Compound & Symmetry & Functional & DFT (RPBE) adsorption energy for H* [eV] \\
\hline
La2LiGe3(100) slab & Pnnm & ML-RPBE & -0.4 \\